{"compound": "Pd2YCa", "space_group": "Fm-3m", "method": "ML-r²SCAN", "imaginary dielectric function ε2(633 nm)": 8.8}